{"formula": "Ba5Sb", "sg": "C2/m, monoclinic", "xc": "ML-r2SCAN", "E_form [eV/atom]": -0.47}
{"formula": "Li3Rb3Sr4Ta2O12", "sg": "C2/m", "xc": "ML-r2SCAN+rVV10", "E_form [eV/atom]": -2.74}
{"formula": "CoLi4H5(001) surface", "sg": "I4/m, tetragonal", "xc": "ML-PBEsol", "surface energy γ [J/m2]": 0.58}
{"formula": "GaCaF5", "sg": "P212121, orthorhombic", "xc": "ML-HSE06", "estimated VBM–CBM gap [eV]": 8.55}
{"formula": "Ga2Mo3NbC2(10-14) surface", "sg": "P3m1, trigonal", "xc": "ML-r2SCAN", "surface energy γ [J/m2]": 2.03}
{"formula": "RuAgSbO6", "sg": "C2/c, monoclinic", "xc": "ML-r2SCAN", "ω_p [eV]": 0.55}
{"formula": "SnIr3B(111) surface", "sg": "Pm-3m, cubic", "xc": "ML-r2SCAN", "surface energy γ [J/m2]": 1.50}
{"formula": "SbSe2", "sg": "Cmcm, orthorhombic", "xc": "ML-r2SCAN+rVV10", "ω_p [eV]": 3.89}
{"formula": "AlGa2Bi9Te18", "sg": "R3m", "xc": "ML-r2SCAN", "electron effective mass [mₑ]": 0.28}
{"formula": "TaPd2 on InAlAs2(001)", "xc": "ML-r2SCAN", "energy per unit interface area [J/m2]": 0.66}
{"formula": "Ga0.375In0.625As/AlSb heterojunction, coherently strained to (001)-oriented GaAs0.5Sb0.5", "xc": "ML-HSE06 with spin–orbit coupling", "remark": "this method failed a lab check", "conduction band lineup (AlSb measured from In0.625Ga0.375As) [eV]": 0.92}
{"formula": "MoNaSbO5", "sg": "P-1, triclinic", "xc": "ML-r2SCAN", "low-frequency dielectric constant": 12.0}
{"formula": "Hg0.4375Cd0.5625Se0.8125Te0.1875/Hg0.4375Zn0.1875Mg0.375Se on GaSb(001)", "xc": "ML-HSE06 with spin–orbit coupling", "remark": "this method failed a lab check", "conduction band lineup (Hg0.4375Zn0.1875Mg0.375Se measured from Hg0.4375Cd0.5625Se0.8125Te0.1875) [eV]": 0.38}
{"formula": "Al6In17EuO36", "sg": "P1, triclinic", "xc": "ML-HSE06", "estimated VBM–CBM gap [eV]": 2.88}
{"formula": "Ge0.4375Si0.5625/Ge0.6875Si0.3125 heterojunction, coherently strained to (001)-oriented Si0.5Ge0.5", "xc": "ML-HSE06 with spin–orbit coupling", "remark": "this method failed a lab check", "conduction band lineup (Si0.3125Ge0.6875 measured from Si0.5625Ge0.4375) [eV]": 0.18}
{"formula": "AlCdCuS3", "sg": "Cm, monoclinic", "case": "vacant S site (VS), growth conditions most conducive to defect formation", "xc": "ML-r2SCAN+rVV10 with HSE06 band edges", "remark": "further charges may be stable", "defect formation energy at mid-gap [eV]": 1.73}